Estimates, from a fitted model

For each compound: ML-estimated bandgap [electronvolts]; ML-estimated incompressibility [GPa]; ML-estimated melting point [K]; ML-estimated Debye characteristic temperature [kelvin]; ML-estimated optical dielectric constant
Mg6Sc3AlB10O27: 6.58 157 1601 770 2.9
Ca0.78Ni0.22O (space group Fm-3m): 3.66 126 2476 580 3.8
H2Sn0.1Ti0.9TeO6: 3.43 64 984 460 3.9
K3Nb2AsS11: 2.06 19.7 919 220 5.0
In2Ge0.9Sn0.1Te3: 0.75 30.2 830 170 17
NdGa0.25Tm0.75Ge2O7: 5.10 139 1769 420 3.4
Li2Sn3CdSe8 (space group Fd-3m): 1.30 47.8 962 200 7.8
KRb2Ag3TeS2: 1.53 27.9 1055 180 5.3
ZnS0.95Te0.05 (space group F-43m): 3.41 76 1843 330 5.2
La1.8Eu0.2SeOF2: 2.76 93 1845 310 4.3
Sr3Ga3Si0.3N4.7: 2.37 100 1688 390 5.5
SrHgSiSe4: 2.59 38.0 1157 190 6.3
Tl2NiSe2: 0.37 34.4 881 130 13
Sr0.08Eu0.92YS3: 1.59 77 1694 280 7.0
GaMo3PS10: 1.24 50.0 1298 300 8
Li0.83Zn0.05Ge1.95Ga0.17N3 (space group Cmc2_1): 3.70 141 1605 630 4.6